Estimated by a model fitted to DFT

We ran ML-HSE06 on F on O's site next to a vacancy of Ce in ceria (CeO2) (Fm-3m) (remark: shallow levels aren't counted) and found that its E(-/0) - E_VBM is 1.29 eV. We ran ML-estimated HSE06 on a Mo vacancy neighboring a Mn interstitial defect in 2H-molybdenum disulphide (remark: shallow levels aren't counted) and found that its E(-/0) - E_VBM is 0.5 eV. We ran estimated HSE06 on Cl on O's site next to interstitial Zn in wurtzite ZnO (P63mc) and found that its complex binding energy (Cl_O^{•} + Zn_i^{••} → (Cl_O–Zn_i)^{•••}, > 0 is attractive) is -1.07 eV. We ran ML-estimated HSE06 on Al on Ga's site next to As on Ga's site in zinc-blende GaAs (F-43m) and found that its complex binding energy (Al_Ga^{×} + As_Ga^{×} → (Al_Ga–As_Ga)^{×}, > 0 is attractive) is 0.08 eV. When Y on Ga's site next to interstitial Ga in wurtzite GaN (P63mc) is calculated with estimated HSE06, the complex binding energy (neutral defects, > 0 is attractive) is 0.36 eV. We ran ML-predicted HSE06 on a Li-for-Si substitution neighboring a Sn-for-Si substitution in β-silicon nitride (remark: shallow levels aren't counted) and found that its E(5-/3-) - E_VBM is 5.24 eV. When Ta migration by the vacancy mechanism in GaP (F-43m) (zinc-blende, on Ga's site, paired with a vacancy of Ga, charge -1) is calculated with estimated r²SCAN, the migration barrier is 2.17 eV. When an I-for-O substitution neighboring a Ni interstitial defect in bixbyite indium(III) oxide is calculated with ML-HSE06 (remark: shallow levels aren't counted), the E(+/2+) - E_VBM is 1.96 eV. We ran estimated r²SCAN on migration of the O_C–V_C pair in diamond-cubic carbon (q=+2) and found that its migration barrier is 6.85 eV. When a Cu interstitial defect neighboring a F interstitial defect in gallium antimonide-I is calculated with ML-HSE06, the complex binding energy (Cu_i^{•} + F_i′ → (Cu_i–F_i)^{×}, > 0 is attractive) is 0.39 eV. When diffusion of interstitial Ag in tetragonal tin monoxide (q=+2) is calculated with ML-r²SCAN, the migration barrier is 0.57 eV. We ran ML-estimated HSE06 on a Zr-on-O antisite neighboring a Ni interstitial defect in monoclinic zirconium dioxide (P2_1/c) and found that its complex binding energy (Zr_O^{×} + Ni_i^{×} → (Zr_O–Ni_i)^{×}, > 0 is attractive) is 1.17 eV.